A machine-learned model estimated all of the following values to approximate the stated functional; they are not calculations or measurements. Some random noise has been added.

If ML-r2SCAN is used for a substitutional Sn atom at the plane of contact between NiGe (MnP type) and Ge(111) (remark: an idealized interface), the resulting bulk-to-interface segregation energy is -0.47 eV.
The ML-r2SCAN+rVV10 functional places the relaxed adhesion energy (work per area to split the interface, minimized over which surface keeps the impurity) for Pd(001) in contact with rock salt-type TiN(001) across an interface containing 7.0e14 S atoms per square centimetre (remark: this method has passed no lab check, and failed one on pairs that react) at 1.5 J/m2.
The work of separation that ML-r2SCAN+rVV10 assigns to an overlayer of Sn(100) on FeB-type TiSi(001) with 8.5 atoms of Cl per square nanometre at the buried interface (remark: this method has passed no lab check, and failed one on pairs that react) is 0.4 J/m².
The ML-r2SCAN data give the impurity-modified work of separation for TaN-ended ε-TaN-type TaN(11-21) coated with Pb(001), with O at an areal density of 7.6 nm^-2 at the boundary (remark: not checked against measurements) as about 0.50 J/m2.
The binding energy (separated minus paired, all defects neutral) obtained with ML-HSE06 for a defect pair in SrTiO3 (I4/mcm) with Au at an interstitial site next to substitutional Ru on the Sr site is 4.4 eV.
At the ML-r2SCAN level, the segregation energy (energy change on moving the dopant from inside the semiconductor to its most stable interface site) for Cr at an interstitial site at the boundary between SiGe(001) and a film of TiPdGe (relaxed from COD 8102974) (remark: an idealized interface) is -2.5 eV.
ML-HSE06 puts the binding energy (cost of moving the two defects far apart, all species neutral) for S at a site normally held by O paired with a single F atom replacing O at nearest-neighbour distance in ZrSiO4 (I41/amd) at about -0.1 eV.
For the minimum segregation energy (interface minus semiconductor interior, at the most favourable site) for P on a host lattice site at the interface that Si(001) forms with GdSi2 (ThSi2 type) (remark: an idealized interface), the ML-r2SCAN value is -1.48 eV.
The ML-HSE06 prediction for the pair binding energy (energy of the isolated neutral defects minus that of the neutral pair) of Y on the Ge sublattice next to F occupying one Ge site in SiGe, ordered as zinc blende (the real alloy is random) is about 3.4 eV.
When substitutional Br on the Si site next to an extra Li atom between lattice sites in SiGe, ordered as zinc blende (the real alloy is random) (remark: all defects neutral) is treated with ML-HSE06, the defect-pair binding energy is about 0.7 eV.
The entry for the 1NN complex of C at an interstitial site with the Mo interstitial in HfSiO4 records the ML-HSE06 neutral binding energy (referenced to the two isolated neutral defects, positive if pairing is favoured) as 6.0 eV.
With ML-r2SCAN+rVV10, the film-substrate work of separation (including relaxation, with the impurity remaining on the surface where it is more stable) for Tl(0001) in contact with TaN-ended ε-TaN-type TaN(11-21) across an interface containing 2.9 atoms/nm² of S (remark: this method has passed no lab check, and failed one on pairs that react) is 0.90 J/m2.
In ML-r2SCAN+rVV10, the work of separation (relaxed separated slabs minus the joined interface, per unit area, with the impurity on its preferred side) associated with an interface holding an amount of Cl equivalent to 0.31 ML between RuAl(110) and Mg-ended KMgF3(001) (cubic perovskite structure) (remark: this method failed a lab check: a work of adhesion's change between two substrates) is 0.5 J/m2.
